# Values estimated by a neural network

Calculations on ordered CaIn0.75Ga0.25 (No. 123) with ML-DFT-r2SCAN yield a hydrostatic bulk modulus of 39 GPa. Calculations on Ba2BiNpO6 (No. 225) with ML-DFT-r2SCAN yield a ΔE_f with SOC of -2.76 eV/atom. With ML-DD-r2SCANH with spin-orbit coupling, we obtain for AgAlGeSe4 (No. 82) an offset of the lowest direct gap above the band gap computed with DD-r²SCANH of 0.134 eV. With ML-r2SCAN+rVV10 shifted to the HSE06 gap, we obtain for Cs6AgCl5 (No. 12) an optical absorption edge at 10 μm⁻¹ (direct transitions only) of 3.60 eV. With ML-r2SCAN+SOC, we obtain for Rb6Na2LiLa3Br18 (No. 225) a valence-band spin splitting Δ_v of 0.00 meV. Calculations on a neutral missing beryllium atom (v_{Be}) in CdBeSe2 (No. 122) (μ_Be at the Be-rich limit) with ML-r2SCAN+rVV10 yield a ΔM_tot of 0.00 Bohr magnetons. Calculations on the (001) surface of La4Ta2O11 (P-1) (from the bulk band edges) with ML-DFT-HSE06 yield an electron affinity χ of 1.21 eV. With ML-r2SCAN+rVV10 with HSE06 band edges, we obtain for a palladium-for-cadmium substitution (Pd_{Cd}) in BeCdSn2As4 (No. 82) (at the chemical potential limit most favorable to the defect) (remark: further charges may be stable) a formation energy E_f of the defect with charge -1 for a Fermi level at the top of the valence band of 2.02 eV. With ML-DFT-r2SCAN, we obtain for Sr2RhPdIn (No. 44) an imaginary dielectric function ε_2 (interband only) at 1.5 eV of 13.5. Calculations on Mg2Ti8CoNi (I422) with ML-DFT-r2SCAN yield a 650 nm reflectance of 56.9 %. With ML-r2SCAN and HSE06, we obtain for Y3NiGaS7 (P63) a max. thickness-mode k² of 4.34 %. With ML-r2SCAN+rVV10, we obtain for Y12Mg2Te3Se3S4 (P21/m) a 400–700 nm absorption cross section per volume of a sphere in water in the small-particle limit of 29.3 μm²/μm³.